A fitted model's guesses for known or invented materials:

Calculations on CdTe (001) contacted by RhBi with ML-r²SCAN with HSE06 band edges (remark: this method failed a lab check) yield an electron injection barrier of 0.42 eV.

Calculations on AlN (101̄0) contacted by VSi₂ with ML-r²SCAN with HSE06 band edges (remark: this method failed a lab check) yield an electron injection barrier of 2.33 eV.

With ML-r²SCAN with HSE06 band edges, we obtain for NbGa3 on c-BN(001) (remark: this method failed a lab check) an electron injection barrier of 3.10 eV.

Calculations on diamond (100) contacted by PtSn with ML-r²SCAN with HSE06 band edges (remark: this method failed a lab check) yield an electron injection barrier of 4.59 eV.

Calculations on CdTe (001) contacted by TiNi₂Ga with ML-r²SCAN with HSE06 band edges (remark: this method failed a lab check) yield an electron injection barrier of 0.33 eV.

Calculations on TiGe2 on ZnO(10-10) with ML-r²SCAN with HSE06 band edges (remark: this method failed a lab check) yield an electron injection barrier of -0.28 eV.

With ML-r²SCAN with HSE06 band edges, we obtain for Ir2Si on c-BN(110) (remark: this method failed a lab check) an electron injection barrier of 3.09 eV.

Calculations on ZrC on SiGe(110) with ML-r²SCAN with HSE06 band edges (remark: this method failed a lab check) yield an electron injection barrier of 0.64 eV.

With ML-r²SCAN with HSE06 band edges, we obtain for β-Ga₂O₃ (001) contacted by ZrVSi (remark: this method failed a lab check) an electron injection barrier of -0.05 eV.

With ML-r²SCAN with HSE06 band edges, we obtain for Hf3Si2 on 6H-SiC(000-1) (remark: this method failed a lab check) an electron injection barrier of 0.85 eV.

With ML-r²SCAN with HSE06 band edges, we obtain for AlN (101̄0) contacted by Y₃Si₅ (remark: this method failed a lab check) an electron injection barrier of 2.32 eV.

Calculations on ErZn12 on AlSb(001) with ML-r²SCAN with HSE06 band edges (remark: this method failed a lab check; 4f levels left out) yield an electron injection barrier of 0.88 eV.

With ML-r²SCAN with HSE06 band edges, we obtain for AlAs (001) contacted by Y₃Au₂ (remark: this method failed a lab check) an electron injection barrier of 0.42 eV.

With ML-r²SCAN with HSE06 band edges, we obtain for In₂AsP (001) contacted by Ni (remark: this method failed a lab check) an electron injection barrier of 0.01 eV.

With ML-r²SCAN with HSE06 band edges, we obtain for ZnO (101̄0) contacted by TaMoN (remark: this method failed a lab check) an electron injection barrier of -0.15 eV.

With ML-r²SCAN with HSE06 band edges, we obtain for GaP (110) contacted by EuSi₂ (remark: this method failed a lab check) an electron injection barrier of 1.26 eV.

With ML-r²SCAN with HSE06 band edges, we obtain for α-Ga₂O₃ (0001) contacted by PtSn (remark: this method failed a lab check) an electron injection barrier of 1.48 eV.

Calculations on c-BN (110) contacted by La with ML-r²SCAN with HSE06 band edges (remark: this method failed a lab check) yield an electron injection barrier of 2.59 eV.

Calculations on InAs (100) contacted by Ca₅Si₃ with ML-r²SCAN with HSE06 band edges (remark: this method failed a lab check) yield an electron injection barrier of -0.58 eV.

With ML-r²SCAN with HSE06 band edges, we obtain for 3C-SiC (110) contacted by WNi₄ (remark: this method failed a lab check) an electron injection barrier of 0.67 eV.

With ML-r²SCAN with HSE06 band edges, we obtain for SiGe (110) contacted by Ta₂Si (remark: this method failed a lab check) an electron injection barrier of 0.59 eV.

Calculations on GaAs (100) contacted by HfGa₃ with ML-r²SCAN with HSE06 band edges (remark: this method failed a lab check) yield an electron injection barrier of 0.56 eV.

With ML-r²SCAN with HSE06 band edges, we obtain for Ge (111) contacted by Pd₂B (remark: this method failed a lab check) an electron injection barrier of 0.64 eV.

Calculations on Si (110) contacted by RhTe, with Sr segregation with ML-r²SCAN with HSE06 band edges (remark: this method failed a lab check) yield an electron injection barrier of 0.55 eV.

With ML-r²SCAN with HSE06 band edges, we obtain for InGaP₂ (001) contacted by ZrVSi (remark: this method failed a lab check) an electron injection barrier of 0.73 eV.

With ML-r²SCAN with HSE06 band edges, we obtain for β-Ga₂O₃ (010) contacted by HfCo₂ (remark: this method failed a lab check) an electron injection barrier of 0.20 eV.

With ML-r²SCAN with HSE06 band edges, we obtain for NiSi2 on H-terminated diamond(111) (remark: this method failed a lab check) an electron injection barrier of 4.85 eV.

Calculations on β-Ga₂O₃ (100) contacted by VNi₂ with ML-r²SCAN with HSE06 band edges (remark: this method failed a lab check) yield an electron injection barrier of 0.29 eV.

With ML-r²SCAN with HSE06 band edges, we obtain for c-BN (001) contacted by IrSi (remark: this method failed a lab check) an electron injection barrier of 3.28 eV.

With ML-r²SCAN with HSE06 band edges, we obtain for AlGaN₂ (0001̄) contacted by TiZn₂ (remark: this method failed a lab check) an electron injection barrier of 1.69 eV.

Calculations on InGaP₂ (001) contacted by MoRh₃ with ML-r²SCAN with HSE06 band edges (remark: this method failed a lab check) yield an electron injection barrier of 0.85 eV.

Calculations on H-terminated diamond (100) contacted by Zr₅Si₃ with ML-r²SCAN with HSE06 band edges (remark: this method failed a lab check) yield an electron injection barrier of 4.60 eV.